Q: What does ML-r2SCAN give for Zr2In4Sb2Ir3Pd9 (space group R-3m)?
A: The dielectric loss factor ε″ at 633 nm wavelength is 20.

Task: estimate the ML-r2SCAN result for CaIrZn3 (space group P4/nmm).
Answer: dielectric loss factor ε″ at 633 nm wavelength 19

Task: estimate the ML-r2SCAN result for Zr12ZnIn8Co3Ni4Ru8 (space group P4/nmm).
Answer: dielectric loss factor ε″ at 633 nm wavelength 23

Q: What does ML-r2SCAN give for BaCaTl2 (space group Cmcm)?
A: The dielectric loss factor ε″ at 633 nm wavelength is 15.

Task: estimate the ML-r2SCAN result for Cu9In2Bi intermetallic (space group P4/mmm).
Answer: dielectric loss factor ε″ at 633 nm wavelength 14

Q: What does ML-r2SCAN+rVV10 give for Sb2NP (space group Pm)?
A: The dielectric loss factor ε″ at 633 nm wavelength is 17.

Task: estimate the ML-r2SCAN+rVV10 result for In4N3P (space group Pmm2).
Answer: dielectric loss factor ε″ at 633 nm wavelength 3

Q: What does ML-r2SCAN give for La6PtRuIn2 intermetallic (space group Fm-3m)?
A: The dielectric loss factor ε″ at 633 nm wavelength is 16.

Task: estimate the ML-r2SCAN result for SrCaGa2 (space group Cmcm).
Answer: dielectric loss factor ε″ at 633 nm wavelength 15

Q: What does ML-r2SCAN+rVV10 give for the silver iridium bromide Ag2IrBr6 (space group P-31m)?
A: The dielectric loss factor ε″ at 633 nm wavelength is 1.

Q: What does ML-r2SCAN give for Ca2Hf2Zn5FeAg9 (space group P3m1)?
A: The dielectric loss factor ε″ at 633 nm wavelength is 15.

Q: What does ML-r2SCAN give for the nickel gold germanide Ni5Au6Ge (space group Cmmm)?
A: The dielectric loss factor ε″ at 633 nm wavelength is 19.

Task: estimate the ML-r2SCAN result for La10Y2RuRh5 intermetallic (space group P31m).
Answer: dielectric loss factor ε″ at 633 nm wavelength 18

Q: What does ML-r2SCAN+rVV10 give for CaNiBiBC (space group P4/nmm)?
A: The dielectric loss factor ε″ at 633 nm wavelength is 12.

Task: estimate the ML-r2SCAN result for Y3MgGa12 intermetallic (space group P4/mmm).
Answer: dielectric loss factor ε″ at 633 nm wavelength 35

Task: estimate the ML-r2SCAN result for MgRhSn4 (space group I4/mcm).
Answer: dielectric loss factor ε″ at 633 nm wavelength 29

Task: estimate the ML-r2SCAN result for CaLu3Zr2Nb15N12 (space group C2/m).
Answer: dielectric loss factor ε″ at 633 nm wavelength 20

Q: What does ML-r2SCAN give for Y2NbCo2 (space group Immm)?
A: The dielectric loss factor ε″ at 633 nm wavelength is 27.

Q: What does ML-r2SCAN+rVV10 give for Ba3Sb3As (space group R-3m)?
A: The dielectric loss factor ε″ at 633 nm wavelength is 8.

Q: What does ML-r2SCAN give for La2MgPd5 intermetallic (space group I4mm)?
A: The dielectric loss factor ε″ at 633 nm wavelength is 14.

Q: What does ML-r2SCAN give for TaFeIrRh intermetallic (space group Pmmm)?
A: The dielectric loss factor ε″ at 633 nm wavelength is 34.

Task: estimate the ML-r2SCAN result for InMo9 intermetallic (space group P4/mmm).
Answer: dielectric loss factor ε″ at 633 nm wavelength 34

Task: estimate the ML-r2SCAN result for Sr2MgZn3Al4 (space group P-4m2).
Answer: dielectric loss factor ε″ at 633 nm wavelength 20

Q: What does ML-r2SCAN give for the niobium calcium nitride Nb10Ca6N (space group P-31m)?
A: The dielectric loss factor ε″ at 633 nm wavelength is 18.

Q: What does ML-r2SCAN give for the gadolinium scandium selenide GdScSe (space group Pnma)?
A: The dielectric loss factor ε″ at 633 nm wavelength is 13.

Q: What does ML-r2SCAN give for Sc8V3GaSn3Pd (space group R3m)?
A: The dielectric loss factor ε″ at 633 nm wavelength is 18.

Q: What does ML-r2SCAN give for TiCoRu2Al2 intermetallic (space group P-3m1)?
A: The dielectric loss factor ε″ at 633 nm wavelength is 24.

Q: What does ML-r2SCAN give for Y12Mg2Si5Ge5 (space group Cmce)?
A: The dielectric loss factor ε″ at 633 nm wavelength is 17.

Task: estimate the ML-r2SCAN result for the chromium silicide Cr2Si3 (space group Fm-3m).
Answer: dielectric loss factor ε″ at 633 nm wavelength 15

Q: What does ML-r2SCAN give for LaYTa2Al2Ag2 (space group Cmc2_1)?
A: The dielectric loss factor ε″ at 633 nm wavelength is 21.

Task: estimate the ML-r2SCAN result for TaNbPd intermetallic (space group P2_1/m).
Answer: dielectric loss factor ε″ at 633 nm wavelength 29

Task: estimate the ML-r2SCAN result for CeNdMn3As7Au9 (space group R-3m).
Answer: dielectric loss factor ε″ at 633 nm wavelength 22